Surrogate-model predictions

Task: estimate the surrogate DFT-HSE06 result for a Ca–Sn defect pair (Ca$_\text{Si}$–Sn$_\text{Si}$) in alpha-quartz SiO$_2$ (P3$_2$21).
Answer: binding energy of the complex (positive if bound) for Ca$_\text{Si}^{•}$ + Sn$_\text{Si}^{×}$ ⇌ (Ca$_\text{Si}$-Sn$_\text{Si}$)$^{•}$ 0.55 eV

Q: What does ML-predicted DFT-HSE06 give for a Te–vacancy defect pair (Te$_\text{O}$–V$_\text{O}$) in α-quartz GeO$_2$ (P3$_1$21) (remark: shallow levels aren't counted)?
A: The (0/2+) thermodynamic transition level below the conduction band edge is 2.73 eV.

Task: estimate the ML-estimated DFT-HSE06 result for a Nb–K defect pair (Nb$_\text{Ga}$–K$_\text{i}$) in wurtzite GaN (P6$_3$mc).
Answer: binding energy of the complex (positive if bound) for Nb$_\text{Ga}^{•}$ + K$_\text{i}^{•}$ ⇌ (Nb$_\text{Ga}$-K$_\text{i}$)$^{••}$ -0.25 eV

Q: What does ML-estimated DFT-HSE06 give for an Al–Se defect pair (Al$_\text{Zr}$–Se$_\text{O}$) in ordered Hf$_{0.5}$Zr$_{0.5}$O$_2$ (Pc) (modeled as an ordered alloy)?
A: The binding energy of the complex (positive if bound) for Al$_\text{Zr}$′ + Se$_\text{O}^{×}$ ⇌ (Al$_\text{Zr}$-Se$_\text{O}$)′ is 1.03 eV.

Q: What does ML-predicted DFT-HSE06 give for La on Zn's site next to interstitial Li in zinc-blende ZnS (F-43m) (remark: shallow levels aren't counted)?
A: The (0/2+) thermodynamic transition level above the valence band edge is 2.65 eV.

Q: What does ML-predicted DFT-r2SCAN give for Zr migration by the interstitial mechanism in YOF (R-3m) (rhombohedral, charge +1)?
A: The migration barrier is 1.84 eV.

Q: What does ML-predicted DFT-HSE06 give for diffusion of Ca-site Ta via Ca vacancies in fluorite-type CaF$_2$ (Fm$\bar{3}$m) (q=+1)?
A: The migration barrier is 3.15 eV.

Q: What does surrogate DFT-HSE06 give for Ga migration by the interstitial mechanism in Y3Al5O12 (Ia-3d) (garnet, charge +1)?
A: The migration barrier is 0.6 eV.